Estimates, from a fitted model

Columns: ML-estimated c lattice parameter [Angstrom]; ML-estimated highest phonon frequency [cm⁻¹]; ML-estimated enthalpy of formation ΔH_f [eV/at.]
tetragonal Cd(GaH4)2 (space group #102) = 6.86 2135 0.09